ML-r²SCAN predicts that ZrMo₂N₄ in C2/c has a plasma frequency ωp of 0.92 eV.
ML-r2SCAN with HSE06's shift gives amorphous Ga44Zr40In16 oxide (remark: a learned potential made the glass; this method failed a lab check) an estimated Tauc gap of 4.31 eV.